# Learned estimates of DFT results (not simulated directly)

ML-r2SCAN+rVV10 predicts that BeIn2S4 (R-3m) has a mean lattice thermal conductivity with one isotope of each element at 300 K by the Boltzmann equation in r2SCAN of 8 W/(m K). ML-DFT-r2SCAN gives TlGeSbO6 (P312) a mean lattice thermal conductivity with one isotope of each element at 300 K by the Boltzmann equation in r2SCAN of 10 W/(m K). ML-r2SCAN+rVV10 predicts that Au2MgSiSe2S2 (Fmm2) has a mean lattice thermal conductivity with one isotope of each element at 300 K by the Boltzmann equation in r2SCAN of 1.5 W/(m K). ML-r2SCAN+U predicts that Cs2Cr2O7 (Fd-3m) (at 300 K) has an isotopically pure lattice thermal conductivity of 0.5 W/(m K).